Estimated by a model fitted to DFT

2H-MoS2 (P63/mmc), nearest-neighbour configuration of an interstitial H atom and the Co interstitial by ML-estimated HSE06 → binding energy (Fermi level at the conduction band's bottom) 0.8 eV
3C-SiC (F-43m), complex of B substituting for C and a Sc atom occupying a Si site by ML-estimated HSE06 → binding energy (positive if they attract) (Fermi level at mid-gap) 0.35 eV
alpha-Al2O3 (R-3c), C_O-Co_i pair by ML-HSE06 → fixed-charge binding energy (q = +5) -1.17 eV
HfO2 (Pca21), Nb on Hf's site next to Se on O's site by ML-predicted HSE06 → stabilization energy of the pair in Nb_Hf(+1) + Se_O(+2) → Nb_Hf–Se_O(+3) 0.1 eV
silicon, Pd_Si substitutional defect as a nearest neighbour of N at a site normally held by Si by ML-predicted HSE06 → neutral-state association energy 1.55 eV
beta-Si3N4 (P63/m), complex of substitutional Be on the Si sublattice and a vacancy on the N site by ML-estimated HSE06 → binding energy (positive if they attract) (between neutral defects) 4.9 eV
WSe2 (P63/mmc), interstitial Be, q = +2, bulk 2H by estimated HSE06 → migration barrier 0.93 eV
germanium, Si atom occupying a Ge site paired with an extra, interstitial K atom by surrogate HSE06 → pair binding energy at total charge +1 0.03 eV
bixbyite Y2O3, Si replacing an Y atom beside Ga on the Y site by ML-HSE06 (remark: shallow levels aren't counted) → position of the -1/-2 level above the VBM 5.1 eV
beta-Ga2O3 (C2/m), Al_Ga-N_O complex by ML-predicted HSE06 (remark: shallow levels aren't counted) → (+5/+4) level measured from the valence band maximum 0.26 eV
diamond, B_C-Ni_C pair by surrogate HSE06 (remark: shallow levels aren't counted) → energy of the -2/-3 transition above the valence band top 5.05 eV
wurtzite GaN, complex of a Mn_Ga substitution and W in place of one Ga atom by ML-estimated HSE06 (remark: shallow levels aren't counted) → transition level above valence band (+3/+2) 0.5 eV
quartz-type GeO2, P_Ge-Cr_i complex by estimated HSE06 → complex binding energy for total charge +2 -0.53 eV
ZrO2, +3 state of Au atom at an interstitial site, tetragonal by ML-predicted HSE06 → hopping barrier for long-range diffusion 2.32 eV
α-BeO, Na_Be-Cr_i complex by ML-predicted HSE06 (remark: shallow levels aren't counted) → location of ε(+1/0) above the valence band edge 4.77 eV
wurtzite AlN (P63mc), single Cl atom replacing N paired with Sn substituting for Al at nearest-neighbour distance by ML-HSE06 → binding energy for Cl_N(+2) + Sn_Al(-1) → Cl_N–Sn_Al(+1) 2.06 eV
anatase TiO2, nearest-neighbor pair of substitutional silver on the titanium sublattice and an Ag_Ti substitution by estimated HSE06 → energy released by the reaction Ag_Ti(-1) + Ag_Ti(-1) → Ag_Ti–Ag_Ti(-2) 0.58 eV
bixbyite In2O3, Ca on In's site next to Ga on In's site by ML-HSE06 → binding energy (positive if they attract) (Ca_In(-1) + Ga_In(0) → Ca_In–Ga_In(-1)) 0.07 eV
α-quartz SiO2, Be substituting for Si in the first coordination shell of the Fe interstitial by ML-estimated HSE06 → binding energy, neutral complex from neutral partners 5.84 eV